Estimated by a model fitted to DFT

With estimated r2SCAN+rVV10, we obtain for Ba(110)/N-terminated TaN(10−12) (tungsten carbide type) (remark: this method has passed no lab check, and failed one on pairs that react) a W_sep of 2.23 J m⁻².
Calculations on a P4/mbm V₃B₂(100)/Fm-3m ThSe(100) stack with estimated r2SCAN+rVV10 yield a W_sep of 2.98 J m⁻².
With estimated r2SCAN+rVV10, we obtain for a Cmcm NaAlF₄(010)/P-3m1 Ac₂O₃(0001) stack a W_sep of 0.78 J m⁻².
With estimated r2SCAN+rVV10, we obtain for an I4₁/amd Mo₂N(101)/I4/mmm ZrH₂(101) stack a W_sep of 3.06 J m⁻².
Calculations on a Pm-3m ScRh₃(111)/Fm-3m Ac(100) stack with estimated r2SCAN+rVV10 yield a W_sep of 3.09 J m⁻².
With estimated r2SCAN+rVV10, we obtain for an I-42m V₃S(101)/Pnma Cr₃C(010) stack a W_sep of 5.18 J m⁻².
Calculations on a P6₃/mmc Ta₂AlC(0001)/I4₁/amd Mo₂N(101) stack with estimated r2SCAN+rVV10 yield a W_sep of 5.12 J m⁻².
Calculations on P63/mmc C(0001) on Fddd TiGe2(111) with estimated r2SCAN+rVV10 yield a W_sep of 0.43 J m⁻².
Calculations on an I4/mcm W₂B(001)/I4₁/amd WB(112) stack with estimated r2SCAN+rVV10 yield a W_sep of 5.63 J m⁻².
With estimated r2SCAN+rVV10, we obtain for an I4/mmm Sr₃Ti₂O₇(001)/Fm-3m LiBr(100) stack a W_sep of 0.82 J m⁻².
With estimated r2SCAN+rVV10, we obtain for an Immm Nb₃B₄(001)/P4₂/nmc HfO₂(001) stack (remark: this method failed a lab check: work of separation) a W_sep of 2.42 J m⁻².
With estimated r2SCAN+rVV10, we obtain for P63/mcm Zr5Ge3(10-10) on P-6m2 LiPd(10-10) a W_sep of 3.49 J m⁻².
With estimated r2SCAN+rVV10, we obtain for a P6₃/mmc Ti₂GaC(0001)/Pmmn CrSBr(001) stack (remark: this method failed a lab check: work of separation) a W_sep of 1.05 J m⁻².
Calculations on a Fm-3m NbN(100)/Fmmm Cs₂P₃(001) stack with estimated r2SCAN+rVV10 (remark: this method failed a lab check: work of separation) yield a W_sep of 0.36 J m⁻².
With estimated r2SCAN+rVV10, we obtain for a Fm-3m Ca(111)/Pnma NiGe(011) stack a W_sep of 2.4 J m⁻².
Calculations on P6/mmm YCu5(11-21) on Fm-3m NaI(110) with estimated r2SCAN+rVV10 (remark: this method failed a lab check: work of separation) yield a W_sep of 0.62 J m⁻².
Calculations on a Fm-3m Ir(111)/P-6m2 TaN(11-20) stack with estimated r2SCAN+rVV10 yield a W_sep of 4.35 J m⁻².
With estimated r2SCAN+rVV10, we obtain for a R-3m CdCl₂(0001)/Fdd2 PtF₄(110) stack a W_sep of 0.19 J m⁻².
With estimated r2SCAN+rVV10, we obtain for a P6₃/m Ti₃Se₄(10-10)/Pm-3m Sr₃SnO(100) stack a W_sep of 1.34 J m⁻².
With estimated r2SCAN+rVV10, we obtain for a Fd-3m Si(100)/I-42d CuInTe₂(001) stack a W_sep of 1.44 J m⁻².
With estimated r2SCAN+rVV10, we obtain for Im-3m W(111) on R-3m Sb2Te3(0001) (remark: this method failed a lab check: work of separation) a W_sep of 2.37 J m⁻².
Calculations on a P4₂/mnm MoO₂(101)/I4₁/amd Sn(100) stack with estimated r2SCAN+rVV10 yield a W_sep of 1.07 J m⁻².
Calculations on a Cmcm CaAg(001)/P6₃/mmc Cd(0001) stack with estimated r2SCAN+rVV10 yield a W_sep of 1.45 J m⁻².
With estimated r2SCAN+rVV10, we obtain for a Pm-3m LaCd(110)/P6₃/mmc Nb₂GaC(0001) stack a W_sep of 2.93 J m⁻².
With estimated r2SCAN+rVV10, we obtain for a Pm-3m ThRh₃(110)/Fm-3m Fe₃Al(110) stack a W_sep of 5.04 J m⁻².
With estimated r2SCAN+rVV10, we obtain for a Fm-3m Ni(110)/P312 SrGeTeO₆(0001) stack (remark: this method failed a lab check: work of separation) a W_sep of 0.48 J m⁻².
With estimated r2SCAN+rVV10, we obtain for a Pm-3m LaPd₃(111)/Pm-3m HoTl(111) stack a W_sep of 2.34 J m⁻².
Calculations on a Fm-3m VH₂(111)/Fm-3m TaN(100) stack with estimated r2SCAN+rVV10 yield a W_sep of 2.35 J m⁻².
Calculations on a Pm-3n Mo₃Si(110)/Pm-3m YZn(100) stack with estimated r2SCAN+rVV10 yield a W_sep of 4 J m⁻².
Calculations on an I4/mmm Ba₄Sb₂O(101)/Pnnm FeAs₂(010) stack with estimated r2SCAN+rVV10 yield a W_sep of 0.89 J m⁻².
With estimated r2SCAN+rVV10, we obtain for a Pnma LaScO₃(001)/Pnma Sr₃GeO(100) stack a W_sep of 0.82 J m⁻².
Calculations on Pb(111) on AlN(11−20) (wurtzite structure) with estimated r2SCAN+rVV10 (remark: this method failed its lab check) yield a W_sep of 0.68 J m⁻².